# Properties predicted by machine learning for known or invented materials (not simulated directly)

With ML-r²SCAN, we obtain for CaInRhO4 in P4_122 a vibrational free energy F$_{vib}$ at T = 600 K of -46 meV/atom.
With ML-r²SCAN+rVV10, we obtain for MgZnNiPtS$_4$ in P4$_2$nm, no. 102 a vibrational free energy F$_{vib}$ at T = 600 K of -116 meV/atom.
Calculations on Sc6TiSi4Ni in I-4m2 with ML-r²SCAN yield a vibrational free energy F$_{vib}$ at T = 600 K of -110 meV/atom.
With ML-r²SCAN+rVV10, we obtain for the magnesium phosphide MgP$_4$ in P4$_1$2$_1$2, no. 92 a vibrational free energy F$_{vib}$ at T = 600 K of -75 meV/atom.
With ML-r²SCAN, we obtain for ZrNi2As2 in I4/mmm a vibrational free energy F$_{vib}$ at T = 600 K of -165 meV/atom.
Calculations on the Ba-Zn compound BaZn$_{13}$ in Fm-3c, no. 226 with ML-r²SCAN yield a vibrational free energy F$_{vib}$ at T = 600 K of -182 meV/atom.
Calculations on Rb2Be(SeO3)2 in R-3m with ML-r²SCAN yield a vibrational free energy F$_{vib}$ at T = 600 K of -76 meV/atom.
With ML-r²SCAN+U, we obtain for the indium manganese fluoride InMnF$_4$ in P2$_1$/c, no. 14 a vibrational free energy F$_{vib}$ at T = 600 K of -134 meV/atom.
Calculations on MnFe3Si4 in P4/mmm with ML-r²SCAN yield a vibrational free energy F$_{vib}$ at T = 600 K of -57 meV/atom.
With ML-r²SCAN, we obtain for Li$_2$PdP$_2$O$_7$ in C2/c, no. 15 a vibrational free energy F$_{vib}$ at T = 600 K of 0 meV/atom.
Calculations on the thallium hafnium oxide Tl$_2$HfO$_3$ in F-43m, no. 216 with ML-r²SCAN+U yield a vibrational free energy F$_{vib}$ at T = 600 K of -167 meV/atom.
Calculations on the rubidium lithium thulium fluoride Rb$_2$LiTmF$_6$ in Fm-3m, no. 225 with ML-r²SCAN+U yield a vibrational free energy F$_{vib}$ at T = 600 K of -135 meV/atom.
Calculations on Zn$_4$As$_6$N$_{12}$S in I-42d, no. 122 with ML-r²SCAN yield a vibrational free energy F$_{vib}$ at T = 600 K of -21 meV/atom.
With ML-r²SCAN, we obtain for the hafnium zirconium oxide HfZrO in P2$_1$/c, no. 14 a vibrational free energy F$_{vib}$ at T = 600 K of -105 meV/atom.
Calculations on SnSi23Se48 in C2 with ML-r²SCAN+rVV10 yield a vibrational free energy F$_{vib}$ at T = 600 K of -150 meV/atom.
With ML-r²SCAN+rVV10, we obtain for the rubidium lanthanum cadmium telluride RbLaCdTe$_3$ in P1, no. 1 a vibrational free energy F$_{vib}$ at T = 600 K of -259 meV/atom.